Values estimated by a neural network for materials that may not exist:

[ML-r²SCAN with HSE06 band edges] BaAl₂O(ScO₃)₂ in #155, Sm-on-Ba substitution (Sm_Ba) (remark: further charges may be stable; 4f levels left out): donor level (0/1+) above E_v = 5.2 eV